ML-DFT-r2SCAN predicts that the La3Pd3Se4(211) surface in I-43d, #220 has a vacuum work function of 3.57 eV. ML-DFT-r2SCAN gives the ZrNiAs(100) surface in Imma, #74 a surface energy γ of 1.54 J/m². ML-HSE06 + SOC gives the junction between Al0.5In0.5As and In0.75Al0.25As0.6875P0.3125 grown on InP(001) (remark: this method failed a lab check) a VBO (In0.5Al0.5As relative to In0.75Al0.25As0.6875P0.3125) of -0.05 eV. ML-DFT-HSE06 gives S at the P position in Sr3Ca3P4 in I-4m2, #119 (remark: further charges may be stable) a (+1/0) defect level above the top of the valence band of 1.96 eV. ML-r²SCAN+rVV10 with HSE06 band edges gives a Ba vacancy in Ba3SnC3 in P21/c, #14 (at the allowed chemical potentials that minimize its formation energy) (remark: further charges may be stable) a defect formation energy at mid-gap of 1.95 eV. ML-r²SCAN+rVV10 with HSE06 band edges gives orthorhombic bismuth indate (100) with a chalcopyrite magnesium germanium phosphide (110) overlayer a VBO (MgGeP2 relative to BiInO3) of 1.45 eV. ML-HSE06 + SOC gives the junction between GaP0.625As0.375 and tin grown on Si(001) (remark: this method failed a lab check) a CBO (Sn relative to GaAs0.375P0.625) of -0.33 eV. ML-DFT-r2SCAN gives Rb2MgZn2Si2H12 in R-3m, #166 a clamped-ion permittivity ε_∞ computed with the r2SCAN functional of 3.00. ML-DFT-r2SCAN predicts that amorphous Ta74Zr21Fe5 oxide (remark: a learned potential made the glass) has an ε_s of 19.6. ML-DFT-r2SCAN predicts that the (11-22) surface of Al2IrS6 in P-31m has a surface energy γ of 0.26 J/m². ML-DFT-r2SCAN gives PaMo3B in Pm-3m, #221 a predicted energy gap of 0.00 eV. ML-DFT-r2SCAN gives Nb2B2As in P63/mmc, #194 a bulk modulus B_0 of 223 GPa. ML-DFT-r2SCAN gives Ni5CuSi3 in P63/mcm a room-temperature resistivity of 19.1 micro-ohm cm. ML-r²SCAN with HSE06 band edges predicts that V2Ga5 on AlGaAs2(001) (remark: this method failed a lab check) has an n-type Schottky barrier of 0.90 eV. ML-r²SCAN0 predicts that Ag4Hf3V7(V2) in P212121, #19 has an ε_∞ of 15.0. ML-DFT-r2SCAN gives Tm5Sb3 in P4/nmm, #129 a room-temperature resistivity of 44.5 micro-ohm cm. ML-DFT-r2SCAN gives Cu2YBSe4 in I-42m, #121 (at T = 300 K) a lattice thermal conductivity κ_l in the absence of isotopic disorder of 1.23 W/(m·K). ML-r²SCAN+rVV10 with HSE06 band edges gives indium(101) on top of calcium carbonate (10−14) an n-type Schottky barrier of 3.27 eV. ML-DFT-r2SCAN predicts that a-Co72Nb13Si15 (remark: a learned potential made the glass) has a formation energy per atom of -0.07 eV atom⁻¹. ML-DFT-r2SCAN predicts that SrZn13 in Fm-3c, #226 has a room-temperature resistivity of 17.9 micro-ohm cm. ML-r²SCAN+rVV10 predicts that the Nb2CS2–monolayer titanium trisulfide interface has a work of separation without relaxation of 0.31 J/m². ML-DFT-HSE06 gives Gd2H2Br3Cl in P3m1, #156 a predicted energy gap of 4.74 eV. an ML model of a dielectric-dependent hybrid + SOC predicts that the junction between β-Ga0.75Al1.25O3 and β-In0.25Al0.75GaO3 grown on β-AlGaO3(010) (remark: this method failed a lab check) has a VBO (β-Al1.25Ga0.75O3 relative to β-Al0.75In0.25GaO3) of -0.13 eV. ML-DFT-r2SCAN gives the cadmium selenide (10-10)–Hf2Cu interface a specific interfacial energy of -0.24 J/m².